Note: every value here is a machine-learned estimate of the named method's result; none was calculated or measured. Some random noise has been added.

In ML-predicted r²SCAN, the interface segregation energy associated with the Sc_i defect placed at the Mg-on-Si(111) interface (remark: an idealized interface) is -0.4 eV.
Entry for Al(111) in contact with TaB(101) across an interface containing N at 1/3 monolayer coverage (remark: this method has passed no lab check, and failed one on pairs that react): ML-predicted r2SCAN+rVV10 work of separation (relaxed separated slabs minus the joined interface, per unit area, with the impurity on its preferred side) = 2.8 J/m².
What does ML-predicted HSE06 give for the pairing energy (positive = bound) for neutral defects of an interstitial Ag atom complexed with an interstitial vanadium atom in zinc blende SiGe (ordered mixed crystal)? 0.79 eV.
Question: For a film of Al(111) on AlF3(01-12) with 4.2e14 atoms/cm² of S at the interface (remark: not checked against measurements), what is the relaxed film-substrate work of separation in ML-predicted r²SCAN? Answer: 0.3 J/m².
Checked the ML-predicted r²SCAN bulk-to-interface segregation energy for ZrGa (relaxed from COD 1522708) on Si(110) with a single Ti interstitial at the interface (remark: an idealized interface) and got about -1.9 eV.
What does ML-predicted r²SCAN give for the energy of segregation (dopant at the optimal interface site minus dopant in the semiconductor) of an interface between Ca (fcc) and Si(111) containing Ga at a site normally held by Si (remark: an idealized interface)? -1.17 eV.
Method: ML-predicted HSE06; property: binding energy for neutral defects (energy released on pairing); structure: the Ca-F pair (Ca_{B}–F_{N}) in zinc-blende BN; value: about 6.2 eV.
Entry for a layer of Ta(110) on a substrate of TiO2-terminated SrTiO3(001) with 6.6e14 N atoms per square centimetre sandwiched between them (remark: not checked against measurements): ML-predicted r²SCAN relaxed interfacial work of separation = 1.3 J/m².
Here the segregation energy (minimum dopant energy over interface sites minus its energy within the semiconductor) for the Sn_Si substitutional defect placed at the V3Ge (relaxed from COD 1538974)-on-SiGe(110) interface (remark: an idealized interface) is given by ML-predicted r²SCAN as -0.3 eV.
The table lists the ML-predicted HSE06 binding energy of the complex (positive means attraction) for neutral pair from neutral constituents for the (Va_O–Scᵢ) defect complex in theta-Al₂O₃ as 1.91 eV.
System: one C atom in place of a host Ge atom in the interfacial region of AuGa/Ge(110) (remark: an idealized interface); functional: ML-predicted r²SCAN; solute segregation energy (energy with the dopant at its preferred interface site less that with it in the semiconductor): -0.57 eV.
The solute segregation energy (energy with the dopant at its preferred interface site less that with it in the semiconductor) obtained with ML-predicted r²SCAN for a substitutional S atom at the junction of Ta and Ge(110) (remark: an idealized interface) is -3.1 eV.
Question: For Se on the Ge sublattice at the plane of contact between Cr and Ge(001) (remark: an idealized interface), what is the segregation energy in ML-predicted r²SCAN? Answer: about -2.0 eV.
